Surrogate-model predictions

When P-31m Ta2N(10-10) on P63/m Nb3Se4(10-10) is calculated with ML-predicted r²SCAN+rVV10, the ideal work of separation is 1.96 J/m².
We ran ML-predicted r²SCAN+rVV10 on orthorhombic IrSi (010) on top of trigonal CaMg$_2$N$_2$ (0001) (remark: this method failed a lab check: work of separation) and found that its ideal work of separation is 1.67 J/m².
When CsCl-type HoRh (111) on top of body-centered cubic Li (111) is calculated with ML-predicted r²SCAN+rVV10, the ideal work of separation is 2.2 J/m².
When Fm-3m ThP(100) on F-43m VFeSb(110) is calculated with ML-predicted r²SCAN+rVV10 (remark: this method failed a lab check: work of separation), the ideal work of separation is 2.11 J/m².